Estimates, from a fitted model

Columns: ML-estimated enthalpy of formation [eV per atom]; ML-estimated Debye temperature [kelvin]
Cs2SnI5.53Cl0.47 is -1.1 100
EuPd is -0.76 173
Ga13Pt is -0.19 284
Ti4Ru is -0.32 405
Zr0.85Hf0.15O2 is -3.8 546
Cr2GeH4O10 is -1.4 365
PIBr3Cl3 is -0.45 119
MgI is -1.0 183
Sr5Te3 (P63/mcm) is -1.4 191
Bi8.4Yb0.6S6O7.5 is -1.1 211
GeO is -1.4 380
MgH8WO8 is -1.5 360
ScIn6Mn6 is -0.13 303
CrH4 is 0.10 564
Rb6Ca3Cd2I9Cl7 is -1.9 143
MgAs2 is -0.41 267